O5SiSm2 (#15), neutral oxygen vacancy, O-rich regime / ML-r2SCAN meta-GGA / energy of formation: 6.0 eV
rhombohedral CsICl2(01-12)/tetragonal SnO2(110) heterojunction / ML-r2SCAN+rVV10 with HSE06 band edges / valence band offset of CsICl2 with respect to SnO2: 1.5 eV
IrTe2/monolayer PtSe2 contact / ML-r2SCAN+rVV10 / unrelaxed work of separation W_sep: 0.4 J/m^2
interface of SrZrO3 with PbSnO3 on PbHf0.25Ti0.75O3(001) / an ML model of a dielectric-dependent hybrid+SOC (remark: this method failed a lab check) / valence band offset of SrZrO3 with respect to PbSnO3: -1.0 eV
Cs-Rb-Au compound CsRb2Au3 (#123) / ML-r2SCAN meta-GGA / electron band mass: 0.26 m_e
TiN(110)/monolayer SnS contact / ML-r2SCAN+rVV10 / unrelaxed work of separation W_sep: 3.3 J/m^2
4H-SiC–a-Mg0.7B0.3O1.15 interface / ML-r2SCAN with hybrid band edges (remark: a learned potential made the glass; this method failed a lab check) / conduction-edge offset (barrier for electrons): 0.8 eV
MoIr2Ge3 (Pmc21) / ML-r2SCAN meta-GGA / shear modulus of elasticity: 85 GPa
Mg2MoN3 (magnesium molybdenum nitride) (#15) / ML-r2SCAN meta-GGA / predicted electronic band gap: 0.0 eV
InAlP2(001)–RuAl interface / ML-r2SCAN meta-GGA / interfacial energy: 0.7 J/m^2
amorphous Si62Sr27Ti7Ta4 oxide / ML-r2SCAN meta-GGA (remark: a learned potential made the glass) / predicted E_g (with band tails): 3.5 eV
Ge2N3Na (#36), (110) face / ML-r2SCAN meta-GGA / surface formation energy: 1.3 J/m^2